Machine-learning estimates, not calculations

V3Ge(111) grown on ScNi2(100) by ML-predicted r2SCAN+rVV10 => ideal work of separation (W_sep) 4 J m-2
NiAl(110) grown on PtCoO2(0001) by ML-predicted r2SCAN+rVV10 => ideal work of separation (W_sep) 5.6 J m-2
Rh(111) grown on Sb(01-15) by ML-predicted r2SCAN+rVV10 => ideal work of separation (W_sep) 2.5 J m-2
TaB(111) grown on MgTa2O6(100) by ML-predicted r2SCAN+rVV10 (remark: this method failed a lab check: work of separation) => ideal work of separation (W_sep) 1.6 J m-2
LaOCl(001) grown on RuSe2(100) by ML-predicted r2SCAN+rVV10 => ideal work of separation (W_sep) 1 J m-2
ZnO(10−10) (wurtzite type) with a Tl(0001) overlayer by ML-predicted r2SCAN+rVV10 (remark: this method failed a lab check: a work of adhesion's change between two substrates) => separation work 0.8 J m-2
YSi(010) grown on Pt2Te3(0001) by ML-predicted r2SCAN+rVV10 => ideal work of separation (W_sep) 1.3 J m-2
MgAg(100) grown on In(001) by ML-predicted r2SCAN+rVV10 => ideal work of separation (W_sep) 1.8 J m-2